ML-r²SCAN gives S in dilute solid solution in Zr (#194) an impurity solution energy relative to its pure element of -1.31 eV.
ML-r²SCAN gives an Al2In4S9(110) slab (#36) a valence band maximum below the vacuum level of 6.45 eV.
ML-r2SCAN with HSE06's shift predicts that a-Ti17.7Zr15.7O66.7 (remark: a learned potential made the glass; this method failed a lab check) has a predicted optical band gap Eg from the Tauc plot of 4.19 eV.
ML-r²SCAN gives Ge3Ga2S2 (#166) a bulk modulus of 43.0 GPa.
ML-r²SCAN gives Ba2HfTe2S2 (I4/mmm) a high-frequency dielectric constant ε∞ (r2SCAN) of 7.81.
ML-r2SCAN+rVV10 predicts that Ta(110) on MgO(110) (rock salt structure) (remark: this method failed a lab check) has an interfacial work of separation of 2.43 J/m².
ML-r²SCAN gives Lu2Pb4O7 (#111) a shear modulus of 17.2 GPa.
ML-r2SCAN+rVV10 gives a neutral vacant As site (Vac(As)) in In2CaAs2 (#10) (As-rich limit) a defect formation energy of 2.73 eV.
ML-r²SCAN gives Hg3AgZr4 (#139) a predicted band-gap energy of 0.00 eV.
ML-HSE gives the (0001) surface of NaDyO2 (R-3m) (from the bulk band edges) (remark: 4f levels left out) a valence band maximum below the vacuum level of 3.36 eV.
ML-HSE predicts that HgZrF6 (R-3) has a predicted band-gap energy of 5.71 eV.
ML-r2SCAN+rVV10 gives a-In25.5Zn7.8P5.9O60.8 (remark: a learned potential made the glass) a mass density (ρ) of 6.02 g/cm³.
ML-r2SCAN+rVV10 predicts that Sn in dilute solid solution in Sb (#166) has an impurity solution energy relative to its pure element of 0.05 eV.
ML-r²SCAN gives PrPO4 (#88) a hole effective mass mh* of 4.0 m_e.
ML-r2SCAN+rVV10 with HSE06 band edges gives O on P's site in Al7GaP8 (F-43m) (remark: further charges may be stable) a (1+/0) defect level above the top of the valence band of 1.66 eV.
ML-HSE predicts that the (110) surface of SrSnO3 (Pm-3m) (from the bulk band edges) has a valence band maximum below the vacuum level of 7.63 eV.